Q: What does ML-r²SCAN+rVV10 with HSE06 band edges give for BAs(110)/BaSe(100), coincidence cell 2?
A: The band offset VBM(film) − VBM(substrate) is 0.39 eV.

Task: estimate the ML-r²SCAN+rVV10 with HSE06 band edges result for Mg2Sn(110)/KI(110), coincidence cell 3.
Answer: band offset VBM(film) − VBM(substrate) 3.81 eV

Task: estimate the ML-r²SCAN+rVV10 with HSE06 band edges result for Pnma LaAsTe(100) on F-43m GaN(110).
Answer: band offset VBM(film) − VBM(substrate) 2.22 eV

Q: What does ML-r²SCAN+rVV10 with HSE06 band edges give for trigonal SiO2(01-11)/cubic LaAlO3(110)?
A: The band offset VBM(film) − VBM(substrate) is -1.35 eV.